## Al7Co2Ho in P1
ML-r2SCAN meta-GGA results
average elastic wave velocity v_m: 4.24 km s⁻¹